Machine-learning estimates, not calculations

Pnma NiGe(011) covered by Cmcm TiSi2(010) by ML-r²SCAN+rVV10 → work of separation 2.85 J/m²
Pm-3m Ca3BiN(110) covered by Pm-3m BaSnO3(110) by ML-r²SCAN+rVV10 → work of separation 1.2 J/m²
P6_3/mmc Hf(10-10) covered by P6_3/mmc Pm(0001) by ML-r²SCAN+rVV10 → work of separation 2.81 J/m²
Pnma TiSi(001) on I4/mmm HfH2(112) by ML-r²SCAN+rVV10 → work of separation 2.45 J/m²
Re(0001) on Ta3N5(110) (pseudobrookite structure) by ML-r²SCAN+rVV10 (remark: this method failed its lab check) → work of separation 2.75 J/m²
P4/mmm PdHg(110) covered by P6_3/mmc AlTi4N3(0001) by ML-r²SCAN+rVV10 → work of separation 3.6 J/m²
P-3m1 Ba5Ta4O15(0001) covered by Fm-3m Ni(110) by ML-r²SCAN+rVV10 (remark: this method failed a lab check: work of separation) → work of separation 0.86 J/m²
I4/mmm Sr2TiO4(110) covered by P6_3/mmc RhTe(10-10) by ML-r²SCAN+rVV10 (remark: this method failed a lab check: work of separation) → work of separation 0.41 J/m²
Pm-3m CsPbBr3(100) covered by I4/mmm Gd2BiO2(001) by ML-r²SCAN+rVV10 (remark: this method failed a lab check: work of separation) → work of separation 1.57 J/m²
film of Al(111) on CoSi(110) (FeSi structure) by ML-r²SCAN+rVV10 (remark: this method has passed no lab check, and failed one on pairs that react) → work of separation 2.3 J/m²
film of CuPd(110) on CaWO4(001) (scheelite structure) by ML-r²SCAN+rVV10 (remark: this method failed a lab check: a work of adhesion's change between two substrates) → work of separation 0.65 J/m²
Cmcm CrB(010) covered by Fm-3m Co(111) by ML-r²SCAN+rVV10 → work of separation 5.74 J/m²